Neural-network predictions for possibly hypothetical materials (not calculations).

Task: estimate the ML-HSE06 result for Ge2 Na18 S16 Se8 Sn1 Ti3 (#2).
Answer: electronic dipole polarizability 74 Å³ per formula unit

Q: What does ML-r²SCAN give for Al1 O3 P1 Sr3 (#194)?
A: The frequency of the most intense IR-active phonon is 688 cm-1.

Q: What does ML-r²SCAN give for As1 Fe1 Se6 Ti1 (#146)?
A: The density is 5.3 g/cm^3.

Task: estimate the ML-r²SCAN result for TaNbGa6PtC (P4/mmm).
Answer: smallest principal plasma frequency 3.1 eV

Q: What does ML-r2SCAN+rVV10 give for tetragonal PrOCl(001) deposited on γ-Mg<sub>2</sub>GeO<sub>4</sub>(110)?
A: The interface dipole barrier is -0.1 eV.

Task: estimate the ML-r2SCAN+rVV10, against HSE06's band edges result for Co on S's site in Cd4Te3S (P-4m2).
Answer: deepest defect transition level, from the nearer of the VBM and CBM 0.45 eV

Q: What does ML-r2SCAN+rVV10 and r2SCAN give for Al1 As1 S4 (#23)?
A: The conduction-band polaron binding energy is 43 meV.

Q: What does ML-r²SCAN give for Ag2 Ba1 In1 Mg1 (#119)?
A: The root-mean-square Fermi velocity is 6.3 ×10⁵ m/s.

Task: estimate the ML-r2SCAN+rVV10 result for Ba<sub>3</sub>Sb<sub>2</sub> (tribarium diantimonide) (#166).
Answer: cohesion energy 3.7 eV per atom

Q: What does ML-r²SCAN give for Ga2 La8 Zn1 (#12)?
A: The ρ<sub>0λ</sub> along the best axis is 23 ×10⁻¹⁶ Ω m².

Task: estimate the ML-r2SCAN+rVV10 result for tetragonal Hf<sub>3</sub>Si<sub>2</sub>(111) deposited on monoclinic Te<sub>2</sub>O<sub>5</sub>(100).
Answer: interface dipole barrier -2.3 eV

Task: estimate the ML-r²SCAN result for C5 Y8 (#166) (remark: probably metallic, and in good metals electrons carry most of the heat).
Answer: minimum lattice thermal conductivity 0.79 W m-1 K-1

Q: What does ML-r2SCAN+rVV10 shifted to the HSE06 gap give for Cd1 S3 Sn2 (#6)?
A: The long-wavelength birefringence is 0.24.

Q: What does ML-r²SCAN give for Ca3 Mn3 Si2 (#63)?
A: The R(550 nm) is 48 %.

Task: estimate the ML-r²SCAN result for Mg5 Pt5 Te2 Zn4 (#38).
Answer: longitudinal wave velocity 3.9 km/s

Q: What does ML-r²SCAN give for Pt1 Zn2 (#141)?
A: The interband imaginary permittivity ε″ at 0.5 eV is 61.

Q: What does ML-r²SCAN give for Nb3GaAl8 (Immm)?
A: The Debye temperature θ<sub>D</sub> is 605 K.

Task: estimate the ML-r²SCAN result for Ca1 F8 Np1 P2 (#5).
Answer: μ_0M_s 0.18 T

Q: What does ML-r2SCAN+rVV10 give for Cs4 Rb4 S8 Si3 Sn1 Te4 (#75)?
A: The estimated SOC-corrected band gap is 2.0 eV.

Q: What does ML-HSE06 give for Bi2 Pd3 S6 (#217)?
A: The density is 6.2 g/cm^3.

Task: estimate the ML-r²SCAN result for Ag4 Ba4 Cu1 Ga7 Pt4 (#156).
Answer: lateral contraction ratio ν 0.37

Task: estimate the ML-r²SCAN result for F7 Li3 Si1 (#8).
Answer: birefringence 0.01

Task: estimate the ML-r2SCAN+rVV10 result for Mn1 Se6 Ti2 (#164).
Answer: elastic modulus 56 GPa

Task: estimate the ML-r²SCAN result for Na3AlMo2Se6(AsSe4)2 (P-1).
Answer: vibrational free energy at 600 K -185 meV/atom